A fitted model's guesses for materials that may not exist (not first-principles results):

LaTaCuSi (Pmmm), Cu and Ta on each other's sites, charge: 0 by ML-r2SCAN meta-GGA -> antisite pair formation energy (nearby sites) 1.1 eV
VZn4 (Im-3m), Zn–V antisite pair, charge: 0 by ML-r2SCAN meta-GGA -> antisite pair formation energy (nearby sites) 1.6 eV
ZnNi2Bi4 (Cmcm), Bi–Zn antisite pair, charge: 0 by ML-r2SCAN+rVV10 -> antisite pair formation energy (nearby sites) 1.4 eV
Lu3Fe2O7 (Cm), Lu and Fe on each other's sites, charge: 0 by ML-r2SCAN+U -> antisite pair formation energy (nearby sites) 1.2 eV
Rb2Hf8ScAsN13 (Imma), As–Hf antisite pair, charge: 0 by ML-r2SCAN meta-GGA -> antisite pair formation energy (nearby sites) 3.3 eV
ThCuIn (F-43m), Cu–Th antisite pair, charge: 0 by ML-r2SCAN meta-GGA -> antisite pair formation energy (nearby sites) 3.6 eV
CaRh2 (Fd-3m), Rh and Ca on each other's sites, charge: 0 by ML-r2SCAN meta-GGA -> antisite pair formation energy (nearby sites) 2.7 eV
La2GeTe4 (Cmcm), La–Te antisite pair, charge: 0 by ML-r2SCAN meta-GGA -> antisite pair formation energy (nearby sites) 4.1 eV
AgMgAlF6 (P-31c), F–Mg antisite pair, charge: 0 by ML-r2SCAN meta-GGA -> antisite pair formation energy (nearby sites) 4.8 eV
Mo3OTe3 (R-3), Mo–Te antisite pair, charge: 0 by ML-r2SCAN+U -> antisite pair formation energy (nearby sites) 4.4 eV
BaCoAl6 (P4/mmm), Ba–Co antisite pair, charge: 0 by ML-r2SCAN meta-GGA -> antisite pair formation energy (nearby sites) 4.9 eV
TmMn3FeSi2 (Cccm), Fe–Si antisite pair, charge: 0 by ML-r2SCAN meta-GGA -> antisite pair formation energy (nearby sites) 1.3 eV
ZrAl2 (zirconium dialuminide) (Fd-3m), Al–Zr antisite pair, charge: 0 by ML-r2SCAN meta-GGA -> antisite pair formation energy (nearby sites) 3.1 eV
TiMn6Ge6 (P6/mmm), Mn–Ge antisite pair, charge: 0 by ML-r2SCAN meta-GGA -> antisite pair formation energy (nearby sites) 2.4 eV
Ti3Ge (P4_2/n), Ge–Ti antisite pair, charge: 0 by ML-r2SCAN meta-GGA -> antisite pair formation energy (nearby sites) 2.6 eV
Hf5Ti4 (P6_3/mcm), Hf–Ti antisite pair, charge: 0 by ML-r2SCAN meta-GGA -> antisite pair formation energy (nearby sites) 0.2 eV